Estimated by a model fitted to DFT

{"compound": "3C-SiC", "space_group": "F-43m", "system": "substitutional Al on the Si sublattice paired with a F_C substitution", "method": "ML-predicted HSE06", "remark": "shallow levels aren't counted", "+1/0 charge-state transition energy above the VBM [eV]": 1.51}
{"compound": "ZrO2", "space_group": "P21/c", "system": "silicon hopping via vacancies, monoclinic, on O's site, paired with a vacancy of O, charge +2", "method": "surrogate r2SCAN", "migration energy [eV]": 2.51}
{"compound": "HfO2", "space_group": "Pca21", "system": "Se_O-N_i complex", "method": "ML-predicted HSE06", "remark": "shallow levels aren't counted", "thermodynamic +5/+4 level above the valence band [eV]": 0.98}
{"compound": "α-GaN", "system": "C at a Ga site next to an extra, interstitial C atom", "method": "ML-predicted HSE06", "remark": "shallow levels aren't counted", "energy of the 0/-1 transition below the conduction band bottom [eV]": 0.03}
{"compound": "α-Al2O3", "space_group": "R-3c, No. 167", "system": "S atom occupying an O lattice site adjacent to interstitial vanadium", "method": "estimated HSE06", "remark": "shallow levels aren't counted", "(1+/0) charge transition level above the VBM [eV]": 6.21}
{"compound": "diamond cubic Si", "space_group": "Fd-3m", "system": "extra, interstitial Li atom paired with interstitial Mn", "method": "estimated HSE06", "remark": "shallow levels aren't counted", "transition level above valence band (+2/+1) [eV]": 0.62}
{"compound": "InGaAs2", "space_group": "P-4m2", "system": "substitutional F on the As sublattice diffusing with a As vacancy with charge +1, ordered zinc-blende", "method": "ML-predicted r2SCAN", "migration barrier [eV]": 2.29}
{"compound": "2H-MoS2", "system": "Cu interstitial and Cr at an interstitial site on neighbouring sites", "method": "estimated HSE06", "remark": "shallow levels aren't counted", "+3/+1 ionization level above the VBM [eV]": 0.27}